Estimated by a model fitted to DFT

compound & method & remark & ideal work of separation [J m⁻²] \\
\hline
trigonal SiO$_{2}$(10-10)/ZrS$_{3}$(001) interface & surrogate r²SCAN+rVV10 & - & 0.45 \\
PtSn$_{2}$(111)/Ti$_{2}$N(110) interface & surrogate r²SCAN+rVV10 & - & 2.88 \\
Pm-3m HfRu(110) on I4/m Hf5Te4(110) & surrogate r²SCAN+rVV10 & - & 2.05 \\
ZrIr$_{3}$(111)/ScPt$_{3}$(100) interface & surrogate r²SCAN+rVV10 & - & 4.27 \\
rhombohedral LaAlO$_{3}$(11-20)/BiAlO$_{3}$(11-20) interface & surrogate r²SCAN+rVV10 & - & 3.66 \\
Ni$_{2}$Ge(100)/TbAs(100) interface & surrogate r²SCAN+rVV10 & - & 1.68 \\
NaMgF$_{3}$(010)/ZnGeN$_{2}$(010) interface & surrogate r²SCAN+rVV10 & - & 1.43 \\
Zr(10-10)/Hf(0001) interface & surrogate r²SCAN+rVV10 & - & 3.61 \\
TaN(10-10) (P-62m)/Ba$_{2}$MgWO$_{6}$(111) interface & surrogate r²SCAN+rVV10 & this method failed a lab check: work of separation & 3.18 \\
Fd-3m LaNi2(100) on Pm-3m YZn(100) & surrogate r²SCAN+rVV10 & - & 2.83 \\
Sm$_{2}$O$_{2}$S(0001)/Ba$_{2}$MgWO$_{6}$(111) interface & surrogate r²SCAN+rVV10 & - & 0.96 \\
Fm-3m Co2MnSi(211) on Pm-3m TbMg(100) & surrogate r²SCAN+rVV10 & - & 3.32 \\
monoclinic MoO$_{2}$(100)/Hf$_{3}$Al$_{3}$C$_{5}$(0001) interface & surrogate r²SCAN+rVV10 & - & 2.93 \\
Be(0001) on WO3(−101) (monoclinic tungsten trioxide structure) & surrogate r²SCAN+rVV10 & this method failed a lab check: a work of adhesion's change between two substrates & 1.25 \\
Os(0001)/Pm(0001) interface & surrogate r²SCAN+rVV10 & - & 3.91 \\
β-W(100)/Ti$_{6}$Ge$_{5}$(010) interface & surrogate r²SCAN+rVV10 & - & 4.65 \\
P63/mmc TiSe(10-10) on P63/m Nb3Se4(11-20) & surrogate r²SCAN+rVV10 & - & 0.53 \\
Al$_{3}$Sc(111)/TiO$_{2}$(100) (rutile type) & surrogate r²SCAN+rVV10 & this method failed a lab check: a work of adhesion's change between two substrates & 1.19 \\
KSmS$_{2}$(0001)/Cs$_{2}$ZrCl$_{6}$(111) interface & surrogate r²SCAN+rVV10 & - & 0.27 \\
hexagonal GaN(10-10)/CaGe$_{2}$O$_{5}$(010) interface & surrogate r²SCAN+rVV10 & - & 1.13 \\
Nb$_{3}$Pt(110)/PtGe$_{2}$(110) interface & surrogate r²SCAN+rVV10 & - & 3.6 \\
Bi(0001)/orthorhombic perovskite-structured SrSnO$_{3}$(001) & surrogate r²SCAN+rVV10 & this method failed a lab check: a work of adhesion's change between two substrates & 0.58 \\
R-3m RbNdSe2(10-14) on I-42m Ag2BaGeS4(100) & surrogate r²SCAN+rVV10 & - & 0.36 \\
F-43m GaAs(100) on P-4m2 InGaAs2(100) [zincblende (110)] & surrogate r²SCAN+rVV10 & - & 0.85 \\